{"compound": "ScTi(PO4)2", "space_group": "C2", "method": "ML-r2SCAN+U", "effective mass of holes [m_e]": 29}
{"compound": "CsRb3NaMg3I7", "space_group": "R3m", "method": "ML-r2SCAN+rVV10", "effective mass of holes [m_e]": 1.7}
{"compound": "Pb18Ti5TeO36", "space_group": "Cm", "method": "ML-r2SCAN+rVV10", "effective mass of holes [m_e]": 4}
{"compound": "NaHg(CN)2Cl", "space_group": "C2/m", "method": "ML-r2SCAN+rVV10", "effective mass of holes [m_e]": 1.8}
{"compound": "Cs3Ca2HgF9", "space_group": "P-3m1", "method": "ML-r2SCAN", "effective mass of holes [m_e]": 9}
{"compound": "Ca9Ti4MnO26", "space_group": "Cc", "method": "ML-r2SCAN", "effective mass of holes [m_e]": 12}
{"compound": "Ba6Sr4Ga2B3H5O15", "space_group": "Pnma", "method": "ML-r2SCAN", "effective mass of holes [m_e]": 8}
{"compound": "C28H28Br2O8", "space_group": "P-1", "method": "ML-r2SCAN+rVV10", "effective mass of holes [m_e]": 9}
{"compound": "KLi2V4Ni3Cl24", "space_group": "R-3", "method": "ML-r2SCAN+rVV10", "effective mass of holes [m_e]": 8}
{"compound": "MgTa2O6", "space_group": "Pbcn", "method": "ML-r2SCAN+U", "effective mass of holes [m_e]": 4}
{"compound": "Cs2Co2PdS4", "space_group": "R3", "method": "ML-r2SCAN+rVV10", "effective mass of holes [m_e]": 6}
{"compound": "Cu3SnO5", "space_group": "Cm", "method": "ML-r2SCAN", "effective mass of holes [m_e]": 3}
{"compound": "C16H12Cl2CoN8", "space_group": "P-1", "method": "ML-r2SCAN+rVV10", "effective mass of holes [m_e]": 15}
{"compound": "Na3Zr4Cr4AgS16", "space_group": "P2", "method": "ML-r2SCAN+rVV10", "effective mass of holes [m_e]": 2.1}
{"compound": "YBrCl2", "space_group": "I-43d", "method": "ML-r2SCAN+U", "effective mass of holes [m_e]": 2.4}
{"compound": "TlCsGeCl6", "space_group": "P312", "method": "ML-r2SCAN+rVV10", "effective mass of holes [m_e]": 8}
{"compound": "Ca8Fe7F36", "space_group": "P-3m1", "method": "ML-r2SCAN", "effective mass of holes [m_e]": 44}
{"compound": "Cr2MgPtO6", "space_group": "R-3", "method": "ML-r2SCAN", "effective mass of holes [m_e]": 4}
{"compound": "MgCoAg2MoF9", "space_group": "P-1", "method": "ML-r2SCAN+U", "effective mass of holes [m_e]": 10}
{"compound": "Hg2HfCl8", "space_group": "C2/m", "method": "ML-r2SCAN+rVV10", "effective mass of holes [m_e]": 2.5}
{"compound": "AlTeI", "space_group": "Pnnm", "method": "ML-r2SCAN+rVV10, averaged at 300 K", "direction-averaged hole mass [m_e]": 1.1}
{"compound": "Sr2Mg3H10", "space_group": "C2/m", "method": "ML-r2SCAN", "effective mass of holes [m_e]": 1.3}
{"compound": "C10H10N2O4", "space_group": "P21/c", "method": "ML-r2SCAN+rVV10", "effective mass of holes [m_e]": 6}
{"compound": "Sr4Zr3O10", "space_group": "C2", "method": "ML-r2SCAN", "effective mass of holes [m_e]": 5}
{"compound": "Cs2BeF4", "space_group": "Pnma", "method": "ML-r2SCAN", "effective mass of holes [m_e]": 15}
{"compound": "Rb2PdSe2", "space_group": "Immm", "method": "ML-r2SCAN+rVV10", "effective mass of holes [m_e]": 1.4}
{"compound": "YAlS3", "space_group": "Cmc21", "method": "ML-r2SCAN", "effective mass of holes [m_e]": 1.3}
{"compound": "K2PuF6", "space_group": "Immm", "method": "ML-r2SCAN+U", "effective mass of holes [m_e]": 24}
{"compound": "Na2HfBrCl5", "space_group": "I4mm", "method": "ML-r2SCAN+rVV10", "effective mass of holes [m_e]": 1.7}
{"compound": "Rb3VSe4", "space_group": "I-43m", "method": "ML-r2SCAN, averaged at 300 K, over all directions", "direction-averaged hole mass [m_e]": 1.7}
{"compound": "C8Br18N2Se", "space_group": "P-1", "method": "ML-r2SCAN+rVV10", "effective mass of holes [m_e]": 5}
{"compound": "C2H5N3S2", "space_group": "P21", "method": "an ML model of a calculation of effective masses (r2SCAN on HSE06's structure, without spin-orbit coupling)", "direction-averaged hole mass [m_e]": 5}